Properties predicted by machine learning for known or invented materials (not first-principles results).

a-La0.38Si0.35Ga0.27O1.675 was studied in ML-r²SCAN with HSE06's shift (remark: a learned potential made the glass; this method failed a lab check), where its predicted Tauc band gap equals 5.69 eV.

Within ML-r²SCAN with HSE06's shift, a-Si0.48Hf0.28Ba0.18Ti0.06O1.82 (remark: a learned potential made the glass; this method failed a lab check) is found to have a predicted Tauc band gap of 4.78 eV.

Within ML-r²SCAN with HSE06's shift, a-Te0.73Si0.27OxNy (N/(N+O) = 0.37) (remark: a learned potential made the glass; this method failed a lab check) is found to have a predicted Tauc band gap of 2.80 eV.

a-B0.91Nb0.09O1.59 was studied in ML-r²SCAN with HSE06's shift (remark: a learned potential made the glass; this method failed a lab check), where its predicted Tauc band gap equals 5.14 eV.

a-Nb0.52Ta0.31Ba0.17O2.245 was studied in ML-r²SCAN with HSE06's shift (remark: a learned potential made the glass; this method failed a lab check), where its predicted Tauc band gap equals 4.37 eV.

Within ML-r²SCAN with HSE06's shift, a-Si0.68Ca0.23W0.09O1.86 (remark: a learned potential made the glass; this method failed a lab check) is found to have a predicted Tauc band gap of 5.06 eV.

Within ML-r²SCAN with HSE06's shift, a-Ge45Se48Sn7 (remark: a learned potential made the glass; this method failed a lab check) is found to have a predicted Tauc band gap of 0.75 eV.

Within ML-r²SCAN with HSE06's shift, a-Si0.87Al0.13OxNy (N/(N+O) = 0.5) (remark: a learned potential made the glass; this method failed a lab check) is found to have a predicted Tauc band gap of 5.21 eV.

a-S0.8In0.2 was studied in ML-r²SCAN with HSE06's shift (remark: a learned potential made the glass; this method failed a lab check), where its predicted Tauc band gap equals 1.92 eV.

Within ML-r²SCAN with HSE06's shift, a-As22Ge8Sb33Se37 (remark: a learned potential made the glass; this method failed a lab check) is found to have a predicted Tauc band gap of 0.81 eV.

amorphous Sn47In25W21Al7 oxide was studied in ML-r²SCAN with HSE06's shift (remark: a learned potential made the glass; this method failed a lab check), where its predicted Tauc band gap equals 3.42 eV.

Within ML-r²SCAN with HSE06's shift, a-Sb11Si6Te23Zn60 (remark: a learned potential made the glass; this method failed a lab check) is found to have a predicted Tauc band gap of 1.13 eV.

Within ML-r²SCAN with HSE06's shift, amorphous Zr₀.₅₇Bi₀.₃₁Nb₀.₁₂Ox (remark: a learned potential made the glass; this method failed a lab check) is found to have a predicted Tauc band gap of 3.87 eV.

a-Hf0.75W0.25OxNy (N/(N+O) = 0.22) was studied in ML-r²SCAN with HSE06's shift (remark: a learned potential made the glass; this method failed a lab check), where its predicted Tauc band gap equals 3.44 eV.

amorphous Pd56Al44 oxide was studied in ML-r²SCAN with HSE06's shift (remark: a learned potential made the glass; this method failed a lab check), where its predicted Tauc band gap equals 3.41 eV.

Within ML-r²SCAN with HSE06's shift, amorphous Hf49Al40Si11 oxide (remark: a learned potential made the glass; this method failed a lab check) is found to have a predicted Tauc band gap of 5.80 eV.